tetragonal CaWO$_{4}$(001) with a trigonal CaI$_{2}$(0001) overlayer | ML-r2SCAN+rVV10 with HSE06 band edges | valence-band offset (CaI$_{2}$ minus CaWO$_{4}$): 1.66 eV
hexagonal ThNi$_{2}$(0001) on top of cubic CdO(100) | ML-r2SCAN+rVV10 with HSE06 band edges (remark: this method failed a lab check) | barrier height Φ$_{Bn}$: -1.04 eV
amorphous Al93La5Ba2 oxide | ML-r2SCAN with HSE06's shift (remark: a learned potential made the glass; this method failed a lab check) | estimated Tauc optical gap: 6.13 eV
monolayer WSi2N4 on Ti2CCl2 | ML-r2SCAN+rVV10 | unrelaxed W$_{sep}$: 0.29 J/m²
junction between In$_{0.5}$Al$_{0.5}$As$_{0.4375}$Sb$_{0.5625}$ and In$_{x}$Ga$_{1-x}$As (x = 0.5) (substrate: InP(001)) | ML-HSE06 + SOC (remark: this method failed a lab check) | valence-band offset (In$_{0.5}$Al$_{0.5}$As$_{0.4375}$Sb$_{0.5625}$ minus In$_{0.5}$Ga$_{0.5}$As): 0.41 eV
Ti$_{3}$Ni/amorphous ZrO$_{2}$ | ML-r2SCAN meta-GGA (remark: a learned potential made the glass) | rigid work of separation: 4.27 J/m²
rhenium vanadium oxide (ReV$_{3}$O$_{8}$) (P1) | ML-r2SCAN+U (remark: without LO-TO splitting) | highest phonon wavenumber at q = 0 (without LO–TO splitting): 822 1/cm
Nb-Ga compound Nb$_{5}$Ga$_{3}$ (P6$_{3}$/mcm) | ML-r2SCAN meta-GGA | orientation-averaged linear expansion coefficient α(300 K): 7.2 10⁻⁶/K